crystal  space group  theory  absorptance averaged over the solar spectrum in the opaque limit [%]
AgLaSrY  Amm2  ML-r²SCAN  39.4
AgAu4Mg6Pd  P4/mmm  ML-r²SCAN  15.3